Surrogate-model predictions

Q: What does estimated HSE06 give for interstitial H next to interstitial K in A-La2O3?
A: The energy released by the reaction H_i(+1) + K_i(+1) → H_i–K_i(+2) is 0.05 eV.

Task: estimate the ML-HSE06 result for the Mn_Al-Mo_Al pair in wurtzite AlN in P63mc.
Answer: binding energy of the +3 complex -0.21 eV

Task: estimate the surrogate HSE06 result for Sc on Hf's site next to Ta on Hf's site in polar orthorhombic HfO2.
Answer: complex binding energy for total charge +1 0.1 eV

Task: estimate the estimated HSE06 result for a complex of a single Zn atom replacing Si and Ag on the Si sublattice at nearest-neighbour separation in sinoite (Si2N2O).
Answer: fixed-charge binding energy (q = -3) -0.73 eV

Task: estimate the surrogate HSE06 result for substitutional Mg on the Zr sublattice beside substitutional Ba on the Zr sublattice in monoclinic ZrO2 in P21/c.
Answer: binding energy of the pair in charge state 0 1.62 eV

Q: What does ML-predicted HSE06 give for the Be_i-F_i complex in α-quartz SiO2?
A: The E_B (neutral) is 3.86 eV.

Q: What does ML-estimated HSE06 give for the nearest-neighbour configuration of substitutional P on the O site and F substituting for O in wurtzite ZnO in P63mc?
A: The binding energy at E_F = the valence band's top is -0.87 eV.

Q: What does estimated HSE06 give for the Sn-on-Y substitution in the first coordination shell of the S-on-O substitution in cubic Y2O3?
A: The binding energy of the pair in charge state +5 is -0.57 eV.

Task: estimate the estimated HSE06 result for a Cu atom at an interstitial site beside Al on the B site in hexagonal BN.
Answer: reaction energy gain for Al_B(0) + Cu_i(+2) → Al_B–Cu_i(+2) 0.51 eV

Task: estimate the estimated HSE06 result for the Ga_P-Si_In pair in zinc-blende InP in F-43m.
Answer: fixed-charge binding energy for Ga_P(0) + Si_In(+1) → Ga_P–Si_In(+1) 0.57 eV

Q: What does surrogate HSE06 give for Fe on Al's site next to S on O's site in α-Al2O3?
A: The binding energy (positive if they attract) (Fe_Al(0) + S_O(+1) → Fe_Al–S_O(+1)) is 0.98 eV.

Q: What does surrogate HSE06 give for the F interstitial and a single Ga atom replacing O on neighbouring sites in bixbyite In2O3?
A: The stabilization energy of the pair in Ga_O(+1) + F_i(-1) → Ga_O–F_i(0) is 1.2 eV.

Q: What does ML-estimated HSE06 give for N at an interstitial site immediately neighbouring an interstitial Cl atom in hafnon, HfSiO4?
A: The neutral-state association energy is 2.27 eV.

Q: What does estimated HSE06 give for the nearest-neighbour configuration of a single Be atom replacing W and the Be-on-W substitution in tungstenite (WS2) in P63/mmc?
A: The binding energy of the -1 complex is 0.98 eV.

Q: What does ML-predicted HSE06 give for the Y-on-Ga substitution adjacent to Sc on the Ga sublattice in CuAu-I ordered InGaAs2 in P-4m2 (an ordered alloy)?
A: The binding energy for all-neutral constituents is -0.03 eV.

Q: What does ML-HSE06 give for a nearest-neighbor pair of interstitial Ni and a Na atom at an interstitial site in diamond cubic Si in Fd-3m?
A: The binding energy associated with Na_i(+1) + Ni_i(0) → Na_i–Ni_i(+1) is 0.06 eV.